crystal & symmetry & case & functional & remark & result \\
\hline
Ti5Sn3–AlN (0001) interface & - & - & ML-r2SCAN with HSE06 band edges & this method failed a lab check & n-type Schottky barrier 2.16 eV \\
Bi16Sc7TeO48 & C2/m & - & ML-r2SCAN+U & - & incompressibility 152 GPa \\
Pb (111) in contact with WSi2 (110) & - & - & ML-r2SCAN+rVV10 & this method failed a lab check & separation work 1.51 J m-2 \\
Ga4P6N12S & I-43m & S_Ga center & ML-r2SCAN with HSE06 band edges & further charges may be stable & ε(-1/0) − Ev 2.05 eV \\
zinc-blende CaSe (110) & - & - & ML-r2SCAN+rVV10 & - & valence band maximum below the vacuum level 5.41 eV \\
Sc2HPO (11-20) & P3m1 & - & an ML model of the study of adsorption in HSE06+D4 (starting from r2SCAN's structures) & - & Cl* adsorption energy ΔE_ads (hybrid DFT, HSE06+D4) -2.04 eV \\
ZrPt3–CdZnTe2 (110) interface & - & - & ML-DFT-r2SCAN & - & energy per unit interface area 1.07 J m-2 \\
TaSi3 (0001) & R-3m & - & ML-DFT-PBEsol & - & work function 4.64 eV \\